Compound	Functional	Remark	Result
a-SiO2 with a crystalline MoTi metal gate	ML-r²SCAN	a learned potential made the glass; this method failed a lab check	effective work function 3.96 eV
single-layer phosphorene contacted by Rh(100)	ML-r2SCAN+rVV10 with HSE06 band edges	this method failed a lab check	n-type Schottky barrier height 0.38 eV